Estimated by a model fitted to DFT

surrogate r2SCAN+rVV10 gives β′-TaRu(101) on a fcc rhodium(111) substrate a work of separation of 5.86 J/m2.
surrogate r2SCAN+rVV10 gives tetragonal Ta₂Se(001) on an orthorhombic GeAsSe(001) substrate (remark: this method failed a lab check: work of separation) a work of separation of 0.35 J/m2.